Estimates from a network trained on simulations for known or invented materials:

- Ca5Si3 contact to c-BN(001): ML-r2SCAN with HSE06 band edges (remark: this method failed a lab check) n-type Schottky barrier 3.26 eV